# Values estimated by a neural network for known or invented materials (not simulated directly)

[ML-r²SCAN] Eu2P5S6 [I4/mmm, no. 139]: reflectance at a wavelength of 633 nm = 19.0 %
[ML-r²SCAN+rVV10] AgMo2S12Ta6Te4 [I-4m2, no. 119]: reflectance at a wavelength of 633 nm = 31.5 %
[ML-r²SCAN] Al9Ir2La4P2Ru3 [Fm-3m, no. 225]: reflectance at a wavelength of 633 nm = 46.3 %
[ML-r²SCAN] CaRh2Ga2B [P4/mmm]: reflectance at a wavelength of 633 nm = 44.6 %
[ML-r²SCAN] InMg5Ni6 [Cmmm, no. 65]: reflectance at a wavelength of 633 nm = 60.2 %
[ML-r²SCAN] In6Rh5 [Immm, no. 71]: reflectance at a wavelength of 633 nm = 54.8 %
[ML-r²SCAN] AlCoFe3V2 [Pma2, no. 28]: reflectance at a wavelength of 633 nm = 57.4 %
[ML-r²SCAN] Ag3AuIn2N4Pd2 [Pmma, no. 51]: reflectance at a wavelength of 633 nm = 37.9 %
[ML-r²SCAN] B32Nb30ScY [Cmm2, no. 35]: reflectance at a wavelength of 633 nm = 52.1 %
[ML-r²SCAN] Au3Ga4Pt [P4/mmm, no. 123]: reflectance at a wavelength of 633 nm = 71.3 %
[ML-r²SCAN] AsBaPd3Sn [Cmcm, no. 63]: reflectance at a wavelength of 633 nm = 48.9 %
[ML-r²SCAN] TiY9Zr2 [P4/mmm, no. 123]: reflectance at a wavelength of 633 nm = 55.1 %